Machine-learning estimates, not calculations

ML-predicted r²SCAN+rVV10 gives a film of Pt<sub>3</sub>Ge<sub>2</sub> (101) (Pnma) on Fe (110) (Im-3m) an ideal work of separation (W<sub>sep</sub>) of 3.22 J/m2.
ML-predicted r²SCAN+rVV10 predicts that a film of BaSrTi<sub>2</sub>O<sub>6</sub> (110) (I4mm) [perovskite (100)] on TaON (100) (P2<sub>1</sub>/c) has an ideal work of separation (W<sub>sep</sub>) of 0.91 J/m2.
ML-predicted r²SCAN+rVV10 predicts that a film of Sn (100) (I4<sub>1</sub>/amd) on ZnGeAs<sub>2</sub> (101) (I-42d) (remark: this method failed a lab check: work of separation) has an ideal work of separation (W<sub>sep</sub>) of 0.63 J/m2.
ML-predicted r²SCAN+rVV10 gives a film of InPS<sub>4</sub> (100) (I-4) on AlTaO<sub>4</sub> (001) (Pbcn) an ideal work of separation (W<sub>sep</sub>) of 0.27 J/m2.
ML-predicted r²SCAN+rVV10 gives Re(0001) on ZrO2-ended BaZrO3(001) (cubic perovskite structure) (remark: this method failed a lab check: a work of adhesion's change between two substrates) a separation work of 1.42 J/m2.
ML-predicted r²SCAN+rVV10 predicts that a Cu (111) coating on InTaO<sub>4</sub> (010) (remark: this method failed a lab check: a work of adhesion's change between two substrates) has a separation work of 1.38 J/m2.
ML-predicted r²SCAN+rVV10 predicts that Tl(0001) on V2C(111) (ζ-Fe2N structure) (remark: this method has passed no lab check, and failed one on pairs that react) has a separation work of 1.87 J/m2.
ML-predicted r²SCAN+rVV10 gives P-4m2 AlGaAs2(001) [zincblende (100)] on P4/nmm ThOTe(001) an ideal work of separation (W<sub>sep</sub>) of 0.51 J/m2.
ML-predicted r²SCAN+rVV10 gives a film of PdGa (100) (P2<sub>1</sub>3) on BaHI (001) (P4/nmm) (remark: this method failed a lab check: work of separation) an ideal work of separation (W<sub>sep</sub>) of 0.5 J/m2.
ML-predicted r²SCAN+rVV10 gives a film of V<sub>2</sub>C (010) (Pbcn) on RbNdSe<sub>2</sub> (10-14) (R-3m) (remark: this method failed a lab check: work of separation) an ideal work of separation (W<sub>sep</sub>) of 1.45 J/m2.
ML-predicted r²SCAN+rVV10 predicts that a film of Mg<sub>3</sub>NF<sub>3</sub> (100) (Pm-3m) on KH (100) (Fm-3m) has an ideal work of separation (W<sub>sep</sub>) of 1.22 J/m2.
ML-predicted r²SCAN+rVV10 predicts that a film of Zr<sub>5</sub>Al<sub>3</sub>C (0001) (P6<sub>3</sub>/mcm) on BaS<sub>3</sub> (100) (P-42<sub>1</sub>m) (remark: this method failed a lab check: work of separation) has an ideal work of separation (W<sub>sep</sub>) of 3.53 J/m2.
ML-predicted r²SCAN+rVV10 gives hexagonal WSe2(0001)/cubic Tl2PtCl6(111) an ideal work of separation (W<sub>sep</sub>) of 0.33 J/m2.
ML-predicted r²SCAN+rVV10 predicts that a film of HoRh (110) (Pm-3m) on ZrW<sub>2</sub> (110) (Fd-3m) has an ideal work of separation (W<sub>sep</sub>) of 3.66 J/m2.
ML-predicted r²SCAN+rVV10 gives Pmmn Ag3Sn(001) on I4/mmm NbPd3(001) an ideal work of separation (W<sub>sep</sub>) of 2.93 J/m2.
ML-predicted r²SCAN+rVV10 predicts that a film of PrOCl (001) (P4/nmm) on SrCuAs (10-10) (P6<sub>3</sub>/mmc) has an ideal work of separation (W<sub>sep</sub>) of 0.65 J/m2.